Calculated results with some random noise added

With approximate HSE, we obtain for B on Si's site next to Ge on Si's site in α-quartz SiO2 in P3221 a complex binding energy (neutral defects, positive if bound) of -0.48 eV.
Calculations on Co_{i} diffusion in diamond-cubic C (charge state +1, unpaired electrons: 2) with approximate r²SCAN yield a 3D migration energy barrier Em of 0.75 eV.
Calculations on the H_{i}–V_{Be} center in alpha-BeO with approximate HSE yield a transition level ε(0/-) measured from the VBM of 1.7 eV.
With approximate HSE, we obtain for the Ti_{Hf}–Sr_{Hf} center in monoclinic HfO2 in #14 a complex binding energy (Sr_{Hf}²⁻ + Ti_{Hf}⁰ → (Sr_{Hf}-Ti_{Hf})²⁻, positive if bound) of 0.27 eV.
Calculations on the N_{O}–F_{O} center in HfZrO4 in #7 (alloy with ordered site occupancy) with approximate HSE yield a transition level ε(0/-) measured from the VBM of 5.21 eV.
Calculations on Na on Ca's site next to interstitial F in CaF2 in Fm-3m with approximate HSE yield a transition level ε(+/0) measured from the VBM of 1.2 eV.
Calculations on the Zr_{Al}–N_{O} center in alpha-Al2O3 in #167 with approximate HSE yield a complex binding energy (Fermi level at the conduction band minimum, positive if bound) of -0.66 eV.
With approximate HSE, we obtain for the O_{N}–O_{N} center in β-Si3N4 in #176 a transition level ε(2+/0) measured from the VBM of 3.81 eV.
With approximate HSE, we obtain for the Cr_{i}–In_{Si} center in Si a complex binding energy (neutral defects, positive if bound) of 1.25 eV.
With approximate r²SCAN, we obtain for As_{i} diffusion in MgO (charge state +3) a 3D migration energy barrier Em of 2.09 eV.
With approximate HSE, we obtain for the V_{O}–Si_{Zr} center in monoclinic ZrO2 in #14 a complex binding energy (Si_{Zr}⁰ + V_{O}⁰ → (Si_{Zr}-V_{O})⁰, positive if bound) of 0.67 eV.
With approximate HSE, we obtain for the V_{Si}–C_{Si} center in zincblende SiGe in #216 (alloy with ordered site occupancy) (remark: C_Si–v_Si can rearrange into a lower defect; C_Si(0) can rearrange into a lower defect) a complex binding energy (C_{Si}⁰ + V_{Si}⁻ → (C_{Si}-V_{Si})⁻, positive if bound) of 0.12 eV.
With approximate HSE, we obtain for gallium-vacancy-assisted migration of gallium-site aluminum in β-Ga2O3 (charge state -3) (remark: r2SCAN's barrier changed by -0.31 eV from the smaller supercell to the larger, so it may not be converged in the cell's size) a migration energy along [0 1 0] of 2.17 eV.
Calculations on the V_{Ga}–Cd_{Ga} center in GaN with approximate HSE (remark: Cd_Ga–v_Ga(-4) may not be converged; Cd_Ga–v_Ga can rearrange into a lower defect) yield a complex binding energy (Cd_{Ga}⁻ + V_{Ga}³⁻ → (Cd_{Ga}-V_{Ga})⁴⁻, positive if bound) of -1.32 eV.
Calculations on vanadium migration by the interstitial mechanism in ZnTe in F-43m (zinc-blende, charge 0, unpaired electrons: 3) with approximate r²SCAN (remark: The search reached its limit of time before it had tried every likely hop, so a lower path is likelier than usual; In r2SCAN, at the highest saddle, a mostly filled level lies 0.31 eV above the host's conduction edge, so with that method's gap the defect may not hold this charge there; If the spin changes on the way, to 5 unpaired electrons, the barrier in r2SCAN could be as low as 0.73 eV; If the spin changes on the way, to 5 unpaired electrons, the barrier in HSE06 could be as low as 0.82 eV) yield a 3D migration energy barrier Em of 0.79 eV.
With approximate HSE, we obtain for a vacancy of B next to a vacancy of N in h-BN in P63/mmc a transition level ε(0/-) measured down from the CBM of 3.73 eV.
With approximate HSE, we obtain for the Li_{Al}–Ca_{Al} center in AlN (remark: the host may rearrange around Ca_Al–Li_Al(+1)) a complex binding energy (Ca_{Al}⁰ + Li_{Al}⁺ → (Ca_{Al}-Li_{Al})⁺, positive if bound) of 1.56 eV.
Calculations on the V_{Y}–Al_{Y} center in cubic Y2O3 in #206 with approximate HSE (remark: the host may rearrange around Al_Y–v_Y(0)) yield a complex binding energy (Al_{Y}⁰ + V_{Y}⁰ → (Al_{Y}-V_{Y})⁰, positive if bound) of 1.42 eV.
Calculations on Cl migration by the interstitial mechanism in La2O3 in P-3m1 (hexagonal, charge -1) with approximate HSE (remark: In r2SCAN a form with the displaced host atom further from the guest, or the host further rearranged, lies up to 0.4 eV below the lowest compact form) yield a migration barrier within the (0 0 1) plane of 0.6 eV.
Calculations on the P_{In}–Be_{In} center in InP with approximate HSE yield a transition level ε(0/-) measured from the VBM of 1.11 eV.
Calculations on the Na_{Sn}–K_{Sn} center in α-SnO in #129 with approximate HSE yield a complex binding energy (neutral defects, positive if bound) of 0.32 eV.
With approximate HSE, we obtain for In migration by the interstitial mechanism in Cu2O in Pn-3m (cuprite, charge +1) a 3D migration energy barrier Em of 0.19 eV.
Calculations on the Si_{In}–N_{O} center in bixbyite In2O3 with approximate HSE (remark: the host may rearrange around N_O–Si_In(+2)) yield a transition level ε(3+/2+) measured from the VBM of 1.36 eV.
Calculations on Be_{i} diffusion in zincblende BAs (charge state +2) with approximate r²SCAN yield a 3D migration energy barrier Em of 1.87 eV.
Calculations on P on Ge's site next to P on Ge's site in alpha-quartz GeO2 in P3121 with approximate HSE (remark: the host may rearrange around P_Ge–P_Ge(0); the host may rearrange around P_Ge(-1)) yield a complex binding energy (P_{Ge}⁻ + P_{Ge}⁺ → (P_{Ge}-P_{Ge})⁰, positive if bound) of 0.97 eV.
Calculations on the Mg_{Ti}–La_{Sr} center in tetragonal SrTiO3 with approximate HSE (remark: sensitive to the host's soft mode; the perfect host can distort, which the reference lacks) yield a complex binding energy (La_{Sr}⁺ + Mg_{Ti}²⁻ → (La_{Sr}-Mg_{Ti})⁻, positive if bound) of -0.12 eV.
With approximate HSE, we obtain for the V_{As}–N_{As} center in GaAs (remark: N_As–v_As can rearrange into a lower defect; v_As can rearrange into a lower defect) a complex binding energy (Fermi level in the middle of the gap, positive if bound) of 0.15 eV.
Calculations on the Re_{W}–C_{S} center in 2H-WS2 in #194 with approximate HSE (remark: the donor level of Re_W is probably too deep) yield a complex binding energy (C_{S}⁻ + Re_{W}⁰ → (C_{S}-Re_{W})⁻, positive if bound) of 1.07 eV.
Calculations on gallium-vacancy-assisted migration of gallium-site aluminum in GaSb (charge state -3) with approximate r²SCAN yield a 3D migration energy barrier Em of 1.47 eV.
With approximate HSE, we obtain for the Re_{Mo}–F_{S} center in 2H-MoS2 (remark: the donor level of Re_Mo is probably too deep) a complex binding energy (neutral defects, positive if bound) of 0.65 eV.
Calculations on the In_{Ge}–Ga_{Ge} center in Ge with approximate HSE yield a transition level ε(0/-) measured from the VBM of 0.22 eV.
With approximate HSE, we obtain for the V_{Ga}–Te_{As} center in CuAu-type InGaAs2 (alloy with ordered site occupancy) a transition level ε(-/2-) measured down from the CBM of 0.34 eV.